Estimates from a network trained on simulations (not first-principles results):

| Compound | Method | Remark | Work of separation [J/m²] |
|---|---|---|---|
| hexagonal Ti(0001)/orthorhombic TiSi(110) stack | ML-r2SCAN+rVV10 | this method failed a lab check | 3.79 |
| Fd-3m SrPd2(110) on Fddd TiSi2(010) | ML-r2SCAN+rVV10 | this method failed a lab check | 2.95 |
| orthorhombic MoO3(100)/orthorhombic BiTi8O7(010) stack | ML-r2SCAN+rVV10 | this method failed a lab check | 2.18 |
| cubic CaS(100)/orthorhombic V2B3(010) stack | ML-r2SCAN+rVV10 | this method failed a lab check | 1.63 |
| bct In(101)/cubic CsPbBr3(100) stack, coincidence cell 2 | ML-r2SCAN+rVV10 | this method failed a lab check | 0.36 |
| δ-TaNi3(001)/tetragonal Zr2Ni(110) stack | ML-r2SCAN+rVV10 | this method failed a lab check | 4.58 |
| hexagonal NbN(10-10)/bcc Cr(100) stack, coincidence cell 2 | ML-r2SCAN+rVV10 | this method failed a lab check | 3.91 |
| F-43m ZnTe(110) on Pnma GdAlO3(001) | ML-r2SCAN+rVV10 | this method failed a lab check | 0.72 |
| trigonal Sc2C(01-11)/cubic ScAl3(100) stack | ML-r2SCAN+rVV10 | this method failed a lab check | 2.38 |
| P42/n Nb3Si(110) on Cmc21 Rb2Se3(010), fit 2 | ML-r2SCAN+rVV10 | this method failed a lab check | 2.48 |
| cubic KNiF3(100)/cubic SiGe(110) stack | ML-r2SCAN+rVV10 | this method failed a lab check | 0.85 |
| tetragonal TaRu(101)/monoclinic Ba2Bi2O5(100) stack | ML-r2SCAN+rVV10 | this method failed a lab check | 2.29 |
| monoclinic YNbO4(010)/cubic BAs(110) stack | ML-r2SCAN+rVV10 | this method failed a lab check | 0.72 |
| Pm-3m ZrRh3(110) on Fm-3m Cu(111), fit 4 | ML-r2SCAN+rVV10 | this method failed a lab check | 3.66 |
| defect chalcopyrite ZnAl2Te4(100)/chalcopyrite MgGeP2(001) stack | ML-r2SCAN+rVV10 | this method failed a lab check | 1.01 |
| hexagonal InGaO3(0001)/tetragonal Zr3GeO8(001) stack | ML-r2SCAN+rVV10 | this method failed a lab check | 1.67 |
| face-centered cubic Pt(111)/tetragonal Bi2O2Se(112) stack | ML-r2SCAN+rVV10 | this method failed a lab check | 1.51 |
| PbFCl-type LaSF(001)/tetragonal AlGaAs2(112) [zincblende (110)] stack | ML-r2SCAN+rVV10 | this method failed a lab check | 0.71 |
| rhombohedral CsICl2(01-12)/cubic Cu3TaS4(100) stack | ML-r2SCAN+rVV10 | this method failed a lab check | 0.48 |
| Fm-3m HfB12(111) on Amm2 BaTiO3(010) | ML-r2SCAN+rVV10 | this method failed a lab check | 2.14 |
| orthorhombic NaAlF4(010)/tetragonal Cu2S(101) stack | ML-r2SCAN+rVV10 | this method failed a lab check | 0.31 |
| cubic C(100)/trigonal Ge2As2Te5(0001) stack | ML-r2SCAN+rVV10 | this method failed a lab check | 1.28 |
| tetragonal Pt2Si(112)/cubic ZnSe(110) stack | ML-r2SCAN+rVV10 | this method failed a lab check | 1.09 |
| hexagonal BaAgP(0001)/fcc Cu(111) stack, coincidence cell 2 | ML-r2SCAN+rVV10 | this method failed a lab check | 0.99 |
| body-centered cubic Na(111)/rhombohedral KNdTe2(10-14) stack | ML-r2SCAN+rVV10 | this method failed a lab check | 0.41 |
| rhombohedral Ti2O3(0001)/cubic Rb2Te(111) stack | ML-r2SCAN+rVV10 | this method failed a lab check | 0.84 |
| hexagonal Ru(0001)/B2 TlCl(110) stack | ML-r2SCAN+rVV10 | this method failed a lab check | 1.08 |
| Fdd2 Au2O3(010) on Pnma ZrPtGe(001) | ML-r2SCAN+rVV10 | this method failed a lab check | 4.57 |
| hexagonal BaAg5(0001)/hexagonal WSe2(0001) stack | ML-r2SCAN+rVV10 | this method failed a lab check | 0.67 |
| rhombohedral Sb2Te3(0001)/orthorhombic VB(010) stack | ML-r2SCAN+rVV10 | this method failed a lab check | 2.51 |
| B1 LiF(100)/orthorhombic SiSe2(010) stack | ML-r2SCAN+rVV10 | this method failed a lab check | 0.20 |
| trigonal Ta2C(01-11)/columbite-type MgNb2O6(100) stack | ML-r2SCAN+rVV10 | this method failed a lab check | 1.71 |